{"compound": "Al(111)/ML HfS₂ junction", "method": "ML-r2SCAN+rVV10 with HSE06 band edges", "remark": "this method failed a lab check", "electron Schottky barrier [eV]": 0.28}
{"compound": "hexagonal Co(0001)/Ru(0001)", "method": "ML-r2SCAN+rVV10", "remark": "this method failed a lab check", "work of separation (WoS) [J m-2]": 5.22}
{"compound": "Sr2Mg4Sb3N9", "space_group": "C2/c", "method": "ML-r²SCAN", "enthalpy of formation [eV/atom]": -0.52}
{"compound": "Hf₄Zn₃CoN₈", "space_group": "P6₃mc", "system": "(10-10) face", "method": "ML-r²SCAN", "r²SCAN adsorption energy of H [eV]": -0.92}
{"compound": "Sc₂HfZn₂", "space_group": "Cmcm", "method": "ML-r²SCAN", "ħω_p [eV]": 2.80}
{"compound": "Au(001) on CaSnO3(001) (orthorhombic perovskite structure)", "method": "ML-r2SCAN+rVV10 with HSE06 band edges", "electron Schottky barrier [eV]": 1.30}
{"compound": "C₁₀H₇N₃O₅Zn", "space_group": "Cc", "system": "(100) face", "method": "ML-r2SCAN+rVV10", "γ_surf [J m-2]": 0.27}
{"compound": "Al(001) on Sb₂O₃(100)", "method": "ML-r2SCAN+rVV10", "remark": "this method failed a lab check", "interfacial cleavage energy [J m-2]": 0.29}
{"compound": "Ag₂FeS₃", "space_group": "Cc", "method": "ML-r²SCAN", "G-modulus [GPa]": 11.3}
{"compound": "silicon oxide phosphate", "space_group": "R-3", "system": "substitutional bromine on the oxygen site, in the growth that favours it most", "method": "ML-r2SCAN with HSE06 band edges", "remark": "further charges may be stable", "E_form (E_F at midgap) [eV]": 2.79}
{"compound": "GaAs₁₋ₓSbₓ (x = 0.5)/AlAs₁₋ₓSbₓ (x = 0.875), (001) orientation, at the in-plane lattice constant of InP", "method": "ML-HSE06 + spin-orbit coupling", "remark": "this method failed a lab check", "conduction band step from the first layer to the second layer [eV]": 0.36}
{"compound": "AlIn₃Cu₃Ir₂", "space_group": "P3", "system": "(0001) face", "method": "ML-GGA-PBEsol", "γ_surf [J m-2]": 1.20}